Estimates, from a fitted model

# ML-estimated E_g [electronvolts]; ML-estimated formation enthalpy [eV/atom]
Sr$_{1.9}$Zn$_{0.1}$SiSe$_4$ | 2.91 -1.6
Rb$_{0.75}$Cs$_{2.25}$SiF$_7$ | 9.25 -3.3
Bi$_2$Se$_{2.14}$S$_{0.86}$ | 0.40 -0.30
LaNb$_{0.94}$Sb$_{0.06}$O$_4$ | 4.26 -3.4
Ba2 S2 Te2 Zr1 | 0.87 -2.0
Mn1 O9 Sr3 V2 | 1.91 -2.9
BaCu2S4Si | 3.16 -1.1
Tb$_3$Mg$_{0.46}$Ba$_{0.04}$SiS$_7$ | 2.72 -1.9
Ba$_{0.8}$Mg$_{0.2}$O$_3$Ti | 3.34 -3.4
Ba3 In2 P4 | 1.34 -1.0
Ge0.94Si0.06Te | 0.69 -0.20
Cr0.8Ga0.2SiTe3 | 0.44 -0.33
Si$_{0.92}$Sn$_{0.08}$P$_2$ | 1.60 -0.24
Ba2As1.22Sb0.78S5 | 1.91 -1.2
Be1 Dy1 Rb1 Te3 | 1.90 -1.2
Mn1 Sb1 Se3 | 0.93 -0.48